Estimates, from a fitted model

compound | ML-estimated atomic volume [Å³/atom]
BaBr2I2, 38.9
MnEr2BaS5, 22.9
Ti3H2S7, 17.83
AgSc3BaTe6, 29.9
monoclinic O10Si3SrYb2 (P2_1/m, monoclinic), 12.73
orthorhombic Lu2ISi2 (Immm, orthorhombic), 23.6
Cs1.48Sr2Ca3Cu3.52O11, 14.25
Sc2Si1.2Ge0.8O7, 11.45
tetragonal GaSBr (P4/nmm, tetragonal), 26.6
orthorhombic AlMgB3O7 (Cmme, orthorhombic), 8.13
Pr12C6F17, 15.81
BiPrBa2O6, 16.58
Y0.7B4Cr3Al0.3O12, 9.40
trigonal TiGePbO6 (P312, trigonal), 11.21
PbCuTb, 22.4
tetragonal Co3Mg2Br2O4 (I4/mmm, tetragonal), 14.90
Ta2Ni0.2Zn0.8O6 (P321), 11.36
FeLa3O7, 14.04
hexasodium disilicate (Na6Si2O7), 12.79
GdH5Se4TeN2O7, 14.52
Fe5Sr5B4O17, 12.20
SrKH6N3, 12.11
EuPt4Sn12, 23.3
Ga2Cu4S3, 16.43
GaH12C2Br3N2, 12.43
SrLiGe3HO8, 12.52
AlSBr7, 33.7
tetragonal Mn8Br3O10 (I4/mmm, tetragonal), 14.81
orthorhombic Co3Sm2P5 (Ibam, orthorhombic), 15.38
monoclinic ReNaNi2O6 (P2_1/c, monoclinic), 10.60
GaBa4P3O, 28.5
Re2Cs3OF10, 19.19